Surrogate-model predictions

Compound, Space group, System, Functional, Remark, Result
wurtzite AlN, P63mc, nearest-neighbor pair of interstitial Fe and a Cl_i interstitial, ML-predicted HSE06, -, binding energy (positive if they attract) (Cl_i(-1) + Fe_i(0) → Cl_i–Fe_i(-1)) 0.6 eV
3C-SiC, F-43m, Ni atom occupying a Si site next to a V_Si vacancy, ML-HSE06, shallow levels aren't counted, 0/-1 level relative to the VBM 1.03 eV
GaAs, -, defect pair of a silicon dopant on an arsenic site and an interstitial vanadium atom, estimated HSE06, -, binding energy (positive if they attract) (Fermi level at the valence band's top) 0.88 eV
zinc-blende InP, -, substitutional Zr on the In site and Be at a site normally held by In on neighbouring sites, estimated HSE06, -, energy gain upon Be_In(-1) + Zr_In(+1) → Be_In–Zr_In(0) 0.28 eV
Si2N2O, Cmc21, P atom occupying a N site next to Re at a Si site, ML-predicted HSE06, shallow levels aren't counted, transition level above valence band (-2/-3) 6.56 eV
Al2O3, C2/m, "migration of interstitial lutetium, θ-phase, charge +3", ML-predicted r2SCAN, -, migration enthalpy 1.59 eV
hexagonal GaN, -, B_Ga-Cl_N pair, ML-HSE06, shallow levels aren't counted, +2/0 charge-state transition energy above the VBM 2.94 eV
wurtzite ZnO, -, interstitial H next to interstitial K, ML-estimated HSE06, -, complex binding energy with E_F at the valence band's top -0.33 eV
TiC, Fm-3m, "Ge migration by the vacancy mechanism, rock-salt, on C's site, paired with a vacancy of C", ML-r2SCAN, -, rate-limiting migration barrier 4.46 eV
monoclinic ZrO2, P21/c, Ge_Zr-Li_i complex, ML-predicted HSE06, -, pair binding energy for a Fermi level at the host's own trapped hole's level 0.13 eV
CaF2, Fm-3m, "mobile interstitial Br, q = -1, fluorite-type", ML-predicted HSE06, -, hopping barrier for long-range diffusion 1.32 eV
monoclinic Ga2O3, -, 1NN complex of interstitial O with Ag occupying one Ga site, surrogate HSE06, shallow levels aren't counted, location of ε(+2/+1) above the valence band edge 0.5 eV
diamond, -, O-on-C substitution adjacent to a single Na interstitial, ML-predicted HSE06, -, binding energy for O_C(0) + Na_i(+1) → O_C–Na_i(+1) 1.48 eV
polar orthorhombic HfO2, -, Re_Hf-Ti_Hf pair, surrogate HSE06, -, reaction energy gain for Re_Hf(-2) + Ti_Hf(-1) → Re_Hf–Ti_Hf(-3) 0 eV
bixbyite Y2O3, -, Pd on interstitial sites carrying total charge +1, ML-r2SCAN, -, migration barrier 0.85 eV
rutile SnO2, -, N at a site normally held by O paired with F at an interstitial site at nearest-neighbour distance, estimated HSE06, shallow levels aren't counted, ε(+2/+1) referenced to the valence band edge 1.11 eV
α-quartz SiO2, -, Br on O's site next to P on O's site, surrogate HSE06, shallow levels aren't counted, transition level above valence band (+3/+2) 0.24 eV
ZnTe, F-43m, "Bi on interstitial sites [+1], zinc-blende", surrogate r2SCAN, -, energy barrier for diffusion (excluding formation) 0.94 eV
diamond-cubic Ge, Fd-3m, substitutional P on the Ge site and substitutional N on the Ge site side by side, ML-predicted HSE06, -, fixed-charge binding energy (q = 0) 1.1 eV
cubic BN, -, Ta substituting for B and Si at a site normally held by N on neighbouring sites, surrogate HSE06, -, binding energy with pair and constituents neutral 3.54 eV
3C-GaP, -, vacant Ga site beside a Be atom occupying a Ga site, surrogate HSE06, shallow levels aren't counted, -2/-3 thermodynamic level below the CBM 1.16 eV
bulk 2H-MoS2, -, Hf on the Mo site next to Se replacing a S atom, ML-HSE06, -, charge-neutral pair binding energy 0.06 eV
α-SnO, P4/nmm, In_Sn-Mn_i pair, ML-HSE06, -, binding energy of the complex formed via In_Sn(-1) + Mn_i(+3) → In_Sn–Mn_i(+2) 0.99 eV
CuAu-I ordered InGaAs2, -, "nearest-neighbor pair of Zn replacing a Ga atom and a Sr atom occupying an In site, an ordered alloy", ML-HSE06, -, pair binding energy (Sr_In(-1) + Zn_Ga(-1) → Sr_In–Zn_Ga(-2)) -0.33 eV